Estimates from a network trained on simulations for possibly hypothetical materials.

1. FGaMoO4 in C2/m, #12, Pm_Mo: ML-r2SCAN with HSE06 band edges (remark: further charges may be stable; 4f levels left out) acceptor ionization energy (-1/0) 2.7 eV
2. AuGe2NaO6 in C2/c, #15, Au_Ge: ML-DD-RSH-CAM (remark: further charges may be stable) acceptor ionization energy (-1/0) 3.2 eV
3. S3Sr in P-421m, #113, P_S: ML-HSE06 (remark: further charges may be stable) acceptor ionization energy (-1/0) 1.1 eV
4. AgLa3Se7Sn in P63, #173, N_Se: ML-DD-RSH-CAM (remark: further charges may be stable) acceptor ionization energy (-1/0) 0.7 eV
5. chalcopyrite BeP2Sn, Sn_P: ML-r2SCAN with HSE06 band edges (remark: further charges may be stable) acceptor ionization energy (-1/0) 0.9 eV
6. Hf2O5Se2Y2 in I4/mmm, #139, Mg_Y: ML-r2SCAN with HSE06 band edges (remark: further charges may be stable) acceptor ionization energy (-1/0) 0.2 eV
7. ordered BeSe0.5S0.5 in I-42d, #122, S_Se: ML-HSE06 (remark: further charges may be stable) acceptor ionization energy (-1/0) 3.6 eV
8. CdCu2SiTe4 in I-42m, #121, Al_Si: ML-HSE06 (remark: further charges may be stable) acceptor ionization energy (-1/0) 0.0 eV